Neural-network predictions for possibly hypothetical materials.

We ran ML-r²SCAN+rVV10 with HSE06 band edges on V(110) on ZnAl2O4(001) (spinel structure) and found that its electron barrier is 1.7 eV. We ran ML-r²SCAN+rVV10 with HSE06 band edges on TiAl(101) on MgWO₄(010) and found that its electron barrier is 0.4 eV. When Ca(111) on bixbyite-type In₂O₃(110) is calculated with ML-r²SCAN+rVV10 with HSE06 band edges, the electron barrier is -0.6 eV. When CuAu(101) on Mg₂SiO₄(100) is calculated with ML-r²SCAN+rVV10 with HSE06 band edges, the electron barrier is 3.8 eV.